formula & symmetry & theory & remark & result \\
\hline
amorphous gallium-silicon-arsenic-tellurium-selenium (15 at.% Ga, 5 at.% Si, 14 at.% As, 15 at.% Te and 51 at.% Se) & - & ML-r2SCAN+D3 & a learned potential made the glass & formation energy -0.24 eV/atom \\
MnCuBaTe3 & Cmcm & ML-r2SCAN+rVV10 & - & estimated band gap 0.00 eV \\
CuPd (110)/HfSiO4 (100) (zircon type) interface & - & ML-r2SCAN+rVV10 & this method failed a lab check & work of separation 1.01 J/m² \\
amorphous zirconium-titanium-tellurium (30 at.% Zr, 9 at.% Ti and 61 at.% Te) & - & ML-r2SCAN+rVV10 & a learned potential made the glass & density 5.66 g/cm³ \\
CaHf electrode on ZrO2, with 4.5 O/nm² at the interface & - & ML-r²SCAN & a learned potential made the glass; this method failed a lab check & effective work function 3.50 eV \\
Zr4GaC2Bi & P-6m2 & ML-r²SCAN & - & phonon-limited resistivity at 300 K 22.3 μΩ cm \\
In2Cr3Sr6AsN2 & P3m1 & ML-r²SCAN & - & bulk modulus 42.4 GPa \\
Pd12CuZn4Zr2 & P6_3mc & ML-r²SCAN & - & estimated band gap 0.00 eV \\